compound, theory, barrier height for holes going from Cu3PSe4 to InSe [eV]
enargite-type Cu3PSe4(010)/InSe(0001) (P63/mmc) junction, ML-r2SCAN+rVV10 with HSE06 band edges, 0.38